Approximate values: calculated results with some random noise added.

According to approximate r²SCAN+rVV10 with HSE06 band edges, the n-type barrier height for an Ag(111) contact to ZrSe3 monolayer (remark: the sheet didn't stay whole; this method failed a lab check: a barrier's change between two contacts, against spectra) equals about 0.52 eV.
In this work, the binding energy (positive = bound) for neutral pair from neutral constituents for the niobium-vacancy pair (Nb_Sn–V_Sn) in rutile tin dioxide (P4_2/mnm) (remark: the host may rearrange around Nb_Sn–v_Sn(0); Nb_Sn–v_Sn can rearrange into a lower defect; v_Sn(0) can rearrange into a lower defect; the host may rearrange around v_Sn(0); v_Sn can rearrange into a lower defect) at the approximate HSE06 level is 3.4 eV.
Note on the interface of CdxMg1−xS (x = 0.625) with ZnxCd1−xSe (x = 0.625) (substrate: ZnS0.3125Te0.6875(110)): electron barrier from the first layer into the second layer with approximate HSE06 + spin-orbit coupling is 0.1 eV.
In the case of In2Se3-oct on GeSe (remark: unreliable, as it has next to no gap), the electron barrier from the bottom layer into the top layer from approximate r²SCAN+rVV10 with HSE06 band edges is -1.71 eV.
With the approximate HSE06 functional, the ΔE_m for 3D migration for lithium diffusing interstitially in fluorite-type calcium fluoride (Fm-3m, singly positive) works out to about 0.79 eV.
Turning to the interface of Hg0.1875Zn0.8125S0.8125Te0.1875 with Ge (substrate: Ge(110)), the approximate HSE06 + spin-orbit coupling hole barrier from the first layer into the second layer amounts to about -1.5 eV.
If approximate r²SCAN is used for Mn migration by the vacancy mechanism in CoSi2 (Fm-3m, fluorite-type, on Co's site, paired with a vacancy of Co) (remark: The search reached its limit of time before it had tried every likely hop, so a lower path is likelier than usual), the resulting migration barrier at least along [0 1 1] is 1.92 eV.
This section concerns the interface of HgxMg1−xSe (x = 0.375) with HgxMg1−xSe (x = 0.5) (substrate: GaSb(001)), whose hole barrier from the first layer into the second layer in approximate HSE06 + spin-orbit coupling is -0.10 eV.
With the approximate HSE06 functional, the E(solute at interface) − E(solute in bulk Si0.75Ge0.25) for the Si0.75Ge0.25/Si(001) heterojunction with B on an interfacial Ge or Si site (incorporated dose: 1.69x10^14 at/cm2) (remark: the alloy is an ordered stand-in) works out to about 0.06 eV.
The transition level ε(+2/0) measured from the VBM that approximate PBE0 assigns to the fluorine-hydrogen pair (F_O–H_i) in theta-aluminum oxide is 3.91 eV.
The approximate r²SCAN data give the impurity transfer energy from bulk GaN to bulk AlN for AlN on (0001) GaN with Sb substitution for N at the interface (incorporated dose: 2.85x10^14 at/cm2) as about 2.12 eV.
